Estimates, from a fitted model

Columns: ML-estimated fundamental band gap [eV]; ML-estimated bulk modulus [GPa]
CdLiSb: 0.62, 41.4
Cs3Bi1.59Sb0.41Br9: 2.49, 13.0
tetragonal AgAuBr4 (No. 112): 1.31, 17.8
SnH5CI2.29Br0.71N2: 1.74, 10.2
orthorhombic BaAl2S4 (barium thioaluminate) (No. 70): 4.96, 37.5
SrTiS0.06O2.94: 3.08, 168
AgBaGaTe3: 1.17, 29.7
K0.06Na1.94Cu2P2O7F2: 3.27, 65
AlSb0.98N0.02: 1.42, 58
GeTa2Te6: 0.22, 36.9
GaP0.52Sb0.48: 1.47, 73
Au0.3Ga0.7Cl3: 2.61, 9.6
Ce2Te0.9Se0.1O2: 2.10, 77
Na0.5Li7.5IrO6: 1.10, 83
Ba0.04Al0.96P: 2.33, 86
CdFSe: 2.23, 55
Ca2.76Dy7Be0.24O19: 4.85, 133
LiAl2CuSe4: 3.08, 60
BrPr3S8Sn2: 1.87, 55
Ba3Sb2(SeO4)4: 4.14, 44.8
IPt: 1.10, 34.9
CoCs2Se6Sn2: 1.46, 18.1
MoO12Te3Ti2: 2.99, 59
Mn0.85Cd0.15S2: 1.84, 61